Surrogate-model predictions

the cubic ScB12 (110)/tetragonal HgI2 (001) interface was studied in estimated r²SCAN+rVV10 (remark: this method failed a lab check: work of separation), where its work of separation equals 1.1 J/m².

Within estimated r²SCAN+rVV10, the cubic MgAu (110)/tetragonal MnF2 (110) interface (remark: this method failed a lab check: work of separation) is found to have a work of separation of 1.1 J/m².

Within estimated r²SCAN+rVV10, Pm-3n Cr3Si(100) on Pnma Nb2C(100) is found to have a work of separation of 4.8 J/m².

Within estimated r²SCAN+rVV10, the monoclinic Pd5B2 (100)/rhombohedral HgIn (11-20) interface is found to have a work of separation of 2.6 J/m².

Within estimated r²SCAN+rVV10, the tetragonal Ti5Se4 (110)/L12 ThRh3 (110) interface is found to have a work of separation of 2.7 J/m².

Within estimated r²SCAN+rVV10, Pnma Mg2SiO4(010) on P63mc ZnO(10-10) is found to have a work of separation of 1.7 J/m².

a Tl (0001)/SrO (110) stack was studied in estimated r²SCAN+rVV10 (remark: this method failed a lab check: a work of adhesion's change between two substrates), where its work of separation equals 0.9 J/m².

Within estimated r²SCAN+rVV10, P4/nmm PrSF(001) on F-43m GaSb(100) is found to have a work of separation of 0.4 J/m².